However they are worded, all statements below give machine-learned estimates of the named method's results, not calculations or measurements. Some random noise has been added.

The short answer is that the ML-estimated r2SCAN interface segregation energy for an interface between Mo3Ge (A15) and Ge(001) containing the Sb-on-Ge substitution (remark: an idealized interface) is -1.26 eV.
In the case of a single Sc interstitial at the junction of TiSi2 (C54) and Ge(001) (remark: an idealized interface), the dopant segregation energy (best interface site relative to the semiconductor interior, negative if the interface is preferred) from ML-estimated r2SCAN is -2.7 eV.
Entry for an interface between HfNi2Si2 (relaxed from COD 1539240) and Si(001) containing B at an interstitial site (remark: an idealized interface): ML-estimated r2SCAN dopant segregation energy (best interface site relative to the semiconductor interior, negative if the interface is preferred) = about -3.6 eV.
Result for one Mn atom in an interstitial position at the interface between NiSi2 (fluorite type) and SiGe(001) (remark: an idealized interface), ML-estimated r2SCAN level, segregation energy per atom (most stable interface position minus a position inside the semiconductor): -3.6 eV.
Checked the ML-estimated r2SCAN segregation energy (best interface site versus semiconductor bulk, negative values favour pile-up) for an extra Co atom between lattice sites at the interface between WC (WC type) and Si(001) (remark: an idealized interface) and got -1.99 eV.
In this work, the segregation energy (negative when the best interface site is more stable than a site inside the semiconductor) for Sb on Si(111) with a single Mn interstitial at the interface (remark: an idealized interface) at the ML-estimated r2SCAN level is -0.8 eV.
Property: segregation energy (negative when the best interface site is more stable than a site inside the semiconductor); system: a single Na interstitial at the interface between CoSi2 and Ge(001) (remark: an idealized interface); ML-estimated r2SCAN value: -2.3 eV.
Question: For a substitutional Be atom sitting between the amorphous Al0.6Ti0.4O1.7 film and the Si(001) surface (remark: an idealized interface; a learned potential made the glass), what is the interfacial segregation energy (energy at the preferred interface site, taking the semiconductor interior as zero) in ML-estimated r2SCAN? Answer: -0.3 eV.
As for As on a host lattice site at the interface of Er3Si5 on Ge(110) (remark: an idealized interface), the interfacial segregation energy (energy at the preferred interface site, taking the semiconductor interior as zero) with ML-estimated r2SCAN comes out at -1.4 eV.
Applied to the Ni interstitial located at the Si(001)/ScB2 boundary (remark: an idealized interface), ML-estimated r2SCAN gives the best-site segregation energy as about -1.87 eV.
The ML-estimated r2SCAN number for the segregation energy (negative when the best interface site is more stable than a site inside the semiconductor) of an interstitial Cr atom at the interface of La5Si3 on Si(001) (remark: an idealized interface) is -1.67 eV.
In this work, the best-site segregation energy for the ScGe/Si(110) interface with an interstitial Cr atom (remark: an idealized interface) at the ML-estimated r2SCAN level is -1.76 eV.
With exchange and correlation described by ML-estimated r2SCAN, the interface segregation energy (lowest-energy interface site minus semiconductor bulk site) for the ZrSi (FeB type)/Si(110) heterointerface hosting substitutional Bi on the Si site (remark: an idealized interface) is about -0.7 eV.
Evaluating the minimum segregation energy (interface minus semiconductor interior, at the most favourable site) for a substitutional As atom at the interface of Si(110) with an overlayer of TaV2 (relaxed from COD 1527465) (remark: an idealized interface) with ML-estimated r2SCAN gives -0.9 eV.
The table lists the ML-estimated r2SCAN segregation energy (minimum dopant energy over interface sites minus its energy within the semiconductor) for an interstitial W atom located at the Si(110)/Pt boundary (remark: an idealized interface) as about -1.65 eV.
ML-estimated r2SCAN | Rh (fcc) on SiGe(001) with interstitial Cr at the interface (remark: an idealized interface) | segregation energy (minimum dopant energy over interface sites minus its energy within the semiconductor) | about -2.1 eV
Property: segregation energy (minimum dopant energy over interface sites minus its energy within the semiconductor); system: an interstitial W atom at the SiGe(110) face beneath a layer of Ni2Si (remark: an idealized interface); ML-estimated r2SCAN value: -2.6 eV.
For the IrSn (relaxed from COD 1522618)/Si(001) interface with O at an interstitial site (remark: an idealized interface), the segregation energy (minimum dopant energy over interface sites minus its energy within the semiconductor) at the ML-estimated r2SCAN level of theory is -0.4 eV.
